* Nb3Lu gate electrode on HfO2: ML-DFT (r2SCAN) (remark: a learned potential made the glass; this method failed a lab check) Φm,eff 3.43 eV
* largely disordered Hf3Pt gate electrode on SiO2: ML-DFT (r2SCAN) (remark: a learned potential made the glass; this method failed a lab check) Φm,eff 3.65 eV
* Ba3Au gate electrode on HfSiO4: ML-DFT (r2SCAN) (remark: a learned potential made the glass; this method failed a lab check) Φm,eff 3.63 eV
* Ru3Sb gate electrode on HfSiO4: ML-DFT (r2SCAN) (remark: a learned potential made the glass; this method failed a lab check) Φm,eff 4.74 eV
* Bi3Co gate electrode on ZrO2: ML-DFT (r2SCAN) (remark: a learned potential made the glass; this method failed a lab check) Φm,eff 4.37 eV
* Os3Pt gate electrode on HfO2: ML-DFT (r2SCAN) (remark: a learned potential made the glass; this method failed a lab check) Φm,eff 4.60 eV
* Cr3W gate electrode on Al2O3: ML-DFT (r2SCAN) (remark: a learned potential made the glass; this method failed a lab check) Φm,eff 4.06 eV
* Al3Os gate electrode on Al2O3: ML-DFT (r2SCAN) (remark: a learned potential made the glass; this method failed a lab check) Φm,eff 3.65 eV
* crystalline W3MoC4 gate electrode on Al2O3, interfacial oxygen 2 nm⁻²: ML-DFT (r2SCAN) (remark: a learned potential made the glass; this method failed a lab check) Φm,eff 4.99 eV
* TaMg gate electrode on Al2O3: ML-DFT (r2SCAN) (remark: a learned potential made the glass; this method failed a lab check) Φm,eff 3.41 eV
* Pd3Re gate electrode on HfSiO4: ML-DFT (r2SCAN) (remark: a learned potential made the glass; this method failed a lab check) Φm,eff 4.75 eV
* largely disordered Zr3Zn gate electrode on Al2O3: ML-DFT (r2SCAN) (remark: a learned potential made the glass; this method failed a lab check) Φm,eff 3.67 eV